Estimates, from a fitted model

# ML-estimated melting temperature [K]; ML-estimated volume per atom [Å³]
Al₄CdP₄Se = 2000 21.7
Te₃Pt = 1200 26.0
SrH₄CCl₂N₂O = 670 13.34
LiZnF3 = 1000 10.26
CaAu₃Si = 1200 19.10
lead tetrabromide = 390 36.1
RhS (Pm-3m) = 1500 14.60
Tl₂GeSe₃ = 730 29.0
FeSCl7 (P1) = 390 26.4
EuIn = 1200 31.2
LuOs = 2500 18.73
Mg8SnO6 = 2100 11.98
Li₄Ga₂O₅ = 1600 10.02
NiPPt = 1300 12.70
HfCo₃ = 1700 12.90
Ti2In = 1700 18.37
cobalt(III) sulfide = 1300 14.78
Ag₂NdI₅ = 790 35.6
barium diboride = 1900 18.37
Sr₉C₂Cl₁₀ = 1300 28.2
Rb₂NdCl₅ = 950 30.9
Sr₂Ca(GdO₃)₂ = 2300 15.63
gold(I) phosphide = 900 17.81
SiNiO₃ = 1800 10.12
Tl₂PdI₄ = 590 39.1
orthorhombic Cs₂MgBi₂O₅ (Pnma, no. 62) = 1100 20.7
ScLi2 = 690 22.4
Ba₁.₆₆La₀.₀₀₁F₁.₃₄ = 1100 29.2
cubic In₃Fe₂S₂ (I2₁3, no. 199) = 980 18.75
Cs₃MgCl₅ = 870 33.6
HgV = 1400 16.83
CuCa = 850 25.1